ML-DFT-r2SCAN predicts that Ta5Ni6Ge (P213, no. 198) has a colour parameter L* of 79.7. ML-DFT-r2SCAN gives ordered PuAl0.5In0.5 (Pm-3m, no. 221) a colour parameter L* of 79.8. ML-DFT-r2SCAN predicts that Cu2PdZn (Cmcm, no. 63) has a colour parameter L* of 84.2. ML-DFT-r2SCAN predicts that Rh5GeIn4 (P4/mmm) has a colour parameter L* of 74.8. ML-DFT-r2SCAN gives Ca4AgNi3 (P2/c, no. 13) a colour parameter L* of 78.0. ML-r²SCAN+rVV10 gives BaGaSb (I41md, no. 109) a colour parameter L* of 70.6. ML-DFT-r2SCAN predicts that Ca3Zn4 (Immm, no. 71) has a colour parameter L* of 88.2. ML-r²SCAN+rVV10 gives In2SnCa (P4mm, no. 99) a colour parameter L* of 89.1. ML-DFT-r2SCAN gives HfSc3Nb2SnPd (R3m, no. 160) a colour parameter L* of 79.1. ML-DFT-r2SCAN gives La5PdIn2 (Pbam, no. 55) a colour parameter L* of 80.1. ML-DFT-r2SCAN gives LaBa2Ga7 (Cmmm, no. 65) a colour parameter L* of 74.7. ML-DFT-r2SCAN gives Ba6Zr3Sc13Pd19 (P-6m2, no. 187) a colour parameter L* of 73.8.